{"formula": "DyNiRhO4", "sg": "P-1, triclinic", "xc": "ML-r2SCAN+U", "formation energy [eV/atom]": -2.08}
{"formula": "SbH3TeO4F6", "sg": "P-1, triclinic", "xc": "ML-HSE06", "predicted band gap [eV]": 5.71}